Estimates, from a fitted model

Columns: ML-estimated elastic constant C11 [GPa]; ML-estimated Debye temperature [kelvin]
NbTiFe: 263 385
Dy3Ga3B2Au10: 171 192
Co5SiB2: 327 526
CaNi: 70 279
CdClF: 102 239
Sr2Sn7O16: 236 432
Cs3YbSe3O12: 52 207
Cs4Cd3NiF12: 92 269